| Crystal | Space group | Functional | Result |
|---|---|---|---|
| Ag5ScF8 | R-3 | ML-r²SCAN | highest polar longitudinal frequency 518 cm-1 |
| Ir2PtGe3 | P6/mmm | ML-r²SCAN | vibrational free energy (200 K) 1.1 meV/atom |